Output of a DFT surrogate for known or invented materials

Within ML-DFT-HSE06, Ba2SiS2Se2 (P21/m, no. 11) is found to have a birefringence Δn of 0.049.